ML estimates:

MgSiAs₂ (I4̄2d, tetragonal) was studied in ML-HSEsol, of the electrons alone, at long wavelengths, where its index of refraction equals 2.9.